Estimates for ideal, clean interfaces

Q: What does estimated r²SCAN+rVV10 give for tetragonal TiAl3(112) deposited on hexagonal WS2(0001) (remark: this method failed a lab check: work of separation)?
A: The ideal work of separation is 0.63 J/m^2.

Q: What does estimated r²SCAN+rVV10 give for cubic Ag(110) deposited on tetragonal CoPt(100)?
A: The ideal work of separation is 2.63 J/m^2.

Task: estimate the estimated r²SCAN+rVV10 result for I4/mmm WSi2(001) on Pm-3m YZn(100).
Answer: ideal work of separation 3.84 J/m^2

Q: What does estimated r²SCAN+rVV10 give for cubic LaZn(110) deposited on orthorhombic Nb3B4(001)?
A: The ideal work of separation is 3.25 J/m^2.